Provenance: each value below was estimated by a machine-learned model emulating the named method, and none was calculated or measured. Some random noise has been added.

Within surrogate HSE06, the total binding energy (neutral cluster relative to all its separate neutral parts, positive if bound) for a cluster of one As and three Be substituted next to a vacancy in diamond-cubic Ge (Fd-3m) comes to 3.7 eV.
Within surrogate HSE06, the E_b for neutral defects (isolated defects minus complex) for N_{i}–Sr_{Ge} in diamond-cubic Ge (Fd-3m) comes to 2.0 eV.
For a system consisting of a substitutional Cl impurity adjacent to a Co interstitial defect (Cl_Ge–Co_i) in Ge, the surrogate HSE06 complex binding energy for neutral defects (positive means attraction) is 1.9 eV.
The surrogate HSE06 functional places the E$_{bind}$ (neutral defects, energy released on pairing) for F on Ge's site next to Si on Ge's site in diamond-cubic Ge (Fd-3m) at about 0.7 eV.
System: an extra O atom between lattice sites bound to a dopant-vacancy complex of composition AlV in diamond-cubic Ge (Fd-3m) (remark: all defects neutral); functional: surrogate HSE06; binding energy of the added interstitial: about 2.4 eV.
Note on an interstitial Ag atom neighboring an interstitial Ti atom in diamond cubic silicon: association energy (neutral pair from neutral constituents, positive = bound) with surrogate HSE06 is 0.61 eV.
The surrogate HSE06 prediction for the Eb (positive if bound) for neutral pair from neutral constituents of the bromine–indium complex (Br_Si–In_Si) in zinc-blende SiGe (F-43m, No. 216, modeled as an ordered alloy) is 1.4 eV.
